These calculated values have been blurred a little, so none is exact.

The approximate HSE06 + spin-orbit coupling number for the energy of segregation from the bulk of the As-doped a-Ti0.50Si0.50/Si contact (sample 3, dopant on Si site 1 in plane 4, with 4 Si neighbors) is about -0.10 eV.
For reference, the approximate HSE06 association energy for neutral defects (> 0 is attractive) for a substitutional Nb impurity at the Ti site neighboring a substitutional Na impurity at the Sr site in tetragonal strontium titanium oxide (I4/mcm, tetragonal) (remark: sensitive to the host's soft mode; the perfect host can distort, which the reference lacks) is about 3.19 eV.
The approximate r2SCAN value of the (0/−1) CTL above the VBM for an Al monovacancy neighboring a substitutional Be impurity at the Al site in 2H-aluminium nitride (remark: Be_Al–v_Al can rearrange into a lower defect) is 0.72 eV.
For Sr(10-11) deposited on FeSe2(101) (remark: this method failed a lab check: work of separation), the approximate r2SCAN+rVV10 work of separation per unit area is 3.60 J m-2.
Using approximate r2SCAN, we find that the activation barrier for 3D migration (upper bound) for W migration by the interstitial mechanism in AlN (P63mc, wurtzite, charge +2, unpaired electrons: 2) is 2.20 eV.
Approximate r2SCAN formation energy ΔEf per vacancy for Re migration by the vacancy mechanism in Rh (Fm-3m, fcc, on Rh's site, paired with a vacancy of Rh): 2.04 eV.
Within the approximate r2SCAN approximation, the migration barrier for 3D diffusion for Ta hopping between interstitial positions in bixbyite scandium(III) oxide (charge state +5) (remark: r2SCAN's barrier changed by -0.33 eV from the smaller supercell to the larger, so it may not be converged in the cell's size) takes the value 3.17 eV.
For As- or P-site Te at the In0.5Ga0.5P-on-GaAs(001) interface (areal density 1.56 × 10¹⁴ cm⁻²), we find the approximate r2SCAN ΔE_seg (GaAs bulk → interface) to be -0.03 eV.
